{"formula": "amorphous Si49Ge25Al26 oxide", "xc": "ML-DFT (r2SCAN)", "remark": "a learned potential made the glass", "total dielectric constant (electronic + ionic)": 5.04}
{"formula": "monoclinic Ti2V4O13", "sg": "C2/m, monoclinic", "case": "Ti–V antisite pair, charge: 0", "xc": "ML-DFT (r2SCAN)", "formation energy of a pair of neighbouring anti-site defects [eV]": 0.04}